Approximate values from a learned model (not simulated directly):

When Gd2GeH2 (P-3m1) is calculated with ML-r2SCAN+rVV10, the estimated energy gap is 0.00 eV.
When Cu3ZnLa4As4C4 (I4/mmm) is calculated with ML-r2SCAN, the estimated energy gap is 0.00 eV.
We ran ML-r2SCAN+rVV10 on B2TeSe4 (I4/m) and found that its estimated energy gap is 1.26 eV.
When MoCr4Al (F-43m) is calculated with ML-r2SCAN, the estimated energy gap is 0.00 eV.
We ran ML-r2SCAN on RbTlC2O6 (C2/c) and found that its estimated energy gap is 2.18 eV.
We ran ML-r2SCAN on NpNF (P4/nmm) and found that its estimated energy gap is 0.58 eV.
When AlHgF4 (P6_3/mcm) is calculated with ML-r2SCAN, the estimated energy gap is 2.52 eV.
When Zn3Ca2As2O2 (I4/mmm) is calculated with ML-r2SCAN+rVV10, the estimated energy gap is 1.14 eV.